These calculated values have been blurred a little, so none is exact

compound	symmetry	case	theory	result
4H-SiC	-	aluminum–beryllium complex (Al_Si–Be_Si)	approximate DFT-HSE06	(2-/3-) level's depth below the conduction band minimum 1.32 eV
C	Fd-3m	magnesium–oxygen complex (Mg_C–O_C)	approximate DFT-HSE06	(-/2-) level's depth below the conduction band minimum 1.17 eV